Estimates, from a fitted model

For each compound: ML-estimated band gap energy [eV]; ML-estimated melting point T_m [K]; ML-estimated θ_D [kelvin]; ML-estimated polycrystalline bulk modulus [GPa]; ML-estimated heat of formation [eV per atom]
LaTa0.6Nb0.4O4 | 4.06, 2088, 391, 130, -3.50
Mn$_{0.7}$In$_2$Sn$_{0.3}$PbS$_5$ | 1.50, 1152, 221, 45.3, -0.70
CuBr$_{0.04}$I$_{1.96}$O$_6$ | 2.46, 728, 247, 34.9, -0.44
Cu$_3$Nb$_{0.9}$Ta$_{0.1}$Te$_2$S$_2$ | 1.73, 1295, 244, 39.8, -0.53
La3LuS6 | 2.11, 1975, 280, 76, -2.42
Bi$_5$Cu$_{6.0135}$Ge$_{0.3165}$S$_7$O$_4$ | 1.02, 1101, 250, 72, -0.65
AlBiSe$_{0.9}$Te$_{0.1}$Cl$_4$ | 2.23, 604, 153, 17.4, -1.27
Na$_8$CdP$_6$Ge$_2$S$_{24}$ | 2.80, 836, 243, 22.1, -0.79
K$_2$NaFeCl$_6$ | 2.20, 755, 228, 22.2, -1.79
Li$_3$GeH$_5$O$_6$ | 6.01, 812, 465, 35.0, -1.67
rhombohedral Mn$_{0.7}$Cd$_{2.3}$TeO$_6$ [R$\bar{3}$] | 2.29, 1481, 367, 142, -1.49
SmMnPO5 | 4.81, 1645, 464, 119, -3.03
GdWN$_3$ | 1.60, 1905, 382, 161, -1.05
SiSePbO$_6$ | 4.30, 1164, 394, 111, -1.67
TiGa2O5 | 3.60, 1767, 577, 170, -2.60
Nd$_2$CoMnO$_6$ | 1.26, 1872, 410, 166, -2.81
monoclinic HgNd$_{0.1}$La$_{1.9}$S$_4$ [C2/m] | 2.30, 1573, 225, 64, -1.85
K$_2$CaSe$_4$Ge | 2.70, 1146, 196, 22.9, -1.30
ZnIn2Se3.66Te0.34 | 1.78, 1299, 205, 37.8, -0.69
ZnGa$_{1.94}$In$_{0.06}$Se$_4$ | 2.41, 1374, 259, 46.7, -0.79
CdTe$_{0.85}$S$_{0.15}$ | 1.44, 1304, 161, 44.4, -0.54
LaPdO2 | 1.15, 1924, 328, 123, -2.43
orthorhombic Ba$_2$WS$_5$ [Pnma] | 2.26, 1488, 225, 37.4, -1.54
LaSbS$_4$ | 2.13, 1220, 242, 43.4, -1.15